Estimates from a network trained on simulations for known or invented materials

monoclinic Ca6TeO5 [C2/m], N-on-Te substitution by ML-r2SCAN+rVV10 with HSE06 band edges (remark: further charges may be stable) → (0/-) level relative to the valence band maximum 0.98 eV
fresnoite (Ba2TiSi2O8), Se-on-O substitution by ML-DFT-HSE06 (remark: further charges may be stable) → (0/-) level relative to the valence band maximum 5.22 eV
cubic (SF3)(BF4) [P23], interstitial B by ML-DFT-HSE06 (remark: further charges may be stable) → (0/-) level relative to the valence band maximum 5.60 eV
monoclinic Sr3HgGe3O10 [C2/m], vacancy on the O sublattice by ML-DFT-HSE06 (remark: further charges may be stable) → (0/-) level relative to the valence band maximum 3.48 eV
rhombohedral GeS2 [R-3m], N-on-S substitution by ML-DFT-HSE06 (remark: further charges may be stable) → (0/-) level relative to the valence band maximum 0.94 eV
tetragonal ordered CuIn0.5Al0.5S2 [I-42m], vacancy on the Cu sublattice by ML-r2SCAN with HSE06 band edges (remark: further charges may be stable) → (0/-) level relative to the valence band maximum 0.11 eV
orthorhombic InSbO4 [Cmcm], antisite Sb on the In sublattice by ML-DFT-HSE06 (remark: further charges may be stable) → (0/-) level relative to the valence band maximum 3.09 eV
trigonal AgScP2Se6 [P-31c], C-on-Se substitution by ML-r2SCAN+rVV10 with HSE06 band edges (remark: further charges may be stable) → (0/-) level relative to the valence band maximum 0.78 eV
cubic ordered Ge0.5Si0.5 [F-43m], Al-on-Ge substitution by ML-r2SCAN with HSE06 band edges (remark: further charges may be stable) → (0/-) level relative to the valence band maximum 0.03 eV
tetragonal SGe2P2 [P4_2mc], vacancy on the S sublattice by ML-DFT-HSE06 (remark: further charges may be stable) → (0/-) level relative to the valence band maximum 1.26 eV
monoclinic Zn3Se2Te [Cc], antisite Te on the Zn sublattice by ML-DD-RSH-CAM (remark: further charges may be stable) → (0/-) level relative to the valence band maximum 1.89 eV
Ca2Nb2O7 [I-4m2], interstitial H by ML-DD-RSH-CAM (remark: further charges may be stable) → (0/-) level relative to the valence band maximum 4.75 eV
tetragonal Mg2TiO4 [P4_122], Zn-on-Mg substitution by ML-r2SCAN with HSE06 band edges (remark: further charges may be stable) → (0/-) level relative to the valence band maximum 5.04 eV
monoclinic RaBiBS4 [C2/m], Sn-on-Bi substitution by ML-DFT-HSE06 (remark: further charges may be stable) → (0/-) level relative to the valence band maximum 1.18 eV
triclinic InVO4 [P-1], Si-on-vanadium substitution by ML-r2SCAN with HSE06 band edges (remark: further charges may be stable) → (0/-) level relative to the valence band maximum 1.57 eV
monoclinic ordered Hf0.0625Zr0.0625Ti0.875O2 [C2/m], Nb-on-Ti substitution by ML-DD-RSH-CAM (remark: further charges may be stable) → (0/-) level relative to the valence band maximum 4.53 eV
triclinic MnHf2TaN5 [P1], vacancy on the Hf sublattice by ML-r2SCAN with HSE06 band edges (remark: further charges may be stable) → (0/-) level relative to the valence band maximum 0.44 eV
triclinic Cu2WO4 [P-1], N-on-O substitution by ML-r2SCAN with HSE06 band edges (remark: further charges may be stable) → (0/-) level relative to the valence band maximum 0.67 eV
monoclinic CuMnGaSe3 [Cm], vacancy on the Se sublattice by ML-DD-RSH-CAM (remark: further charges may be stable) → (0/-) level relative to the valence band maximum 1.63 eV
Bi3B4Br5 [R3], Te on Br's site by ML-r2SCAN+rVV10 with HSE06 band edges (remark: further charges may be stable) → (0/-) level relative to the valence band maximum 0.75 eV
clinobarylite (BaBe2Si2O7), Mn-on-Si substitution by ML-DFT-HSE06 (remark: further charges may be stable) → (0/-) level relative to the valence band maximum 3.06 eV
trigonal B6O3N4 [P31m], vacancy on the N sublattice by ML-r2SCAN+rVV10 with HSE06 band edges (remark: further charges may be stable) → (0/-) level relative to the valence band maximum 4.25 eV
SrMg2Bi2 [P-3m1], Bi vacancy by ML-DFT-HSE06 (remark: further charges may be stable) → (0/-) level relative to the valence band maximum 1.18 eV
rhombohedral RbPt2S3 [R-3m], Br-on-S substitution by ML-DFT-HSE06 (remark: further charges may be stable) → (0/-) level relative to the valence band maximum 1.92 eV
monoclinic Cu2ZnSiTe3S [Cm], Mg-on-Si substitution by ML-r2SCAN with HSE06 band edges (remark: further charges may be stable) → (0/-) level relative to the valence band maximum 0.04 eV
tetragonal AcHO [P4/nmm], vacancy on the O sublattice by ML-r2SCAN with HSE06 band edges (remark: further charges may be stable) → (0/-) level relative to the valence band maximum 4.15 eV
monoclinic Ti7TcO16 [C2/c], Sc-on-Ti substitution by ML-DFT-HSE06 (remark: further charges may be stable) → (0/-) level relative to the valence band maximum 0.39 eV
tetragonal BiOCl [P4/nmm], Sn-on-Bi substitution by ML-r2SCAN+rVV10 with HSE06 band edges (remark: further charges may be stable) → (0/-) level relative to the valence band maximum 2.01 eV
tetragonal BaTe2 [I4/mcm], Sb-on-Te substitution by ML-r2SCAN+rVV10 with HSE06 band edges (remark: further charges may be stable) → (0/-) level relative to the valence band maximum 0.21 eV
MnCd4Te7W4Se6 [C2/m], Cd on Te's site by ML-r2SCAN with HSE06 band edges (remark: further charges may be stable) → (0/-) level relative to the valence band maximum 0.69 eV
tetragonal ordered Ba0.2Ca0.8Te [I4/mmm], N-on-Te substitution by ML-DFT-HSE06 (remark: further charges may be stable) → (0/-) level relative to the valence band maximum 0.56 eV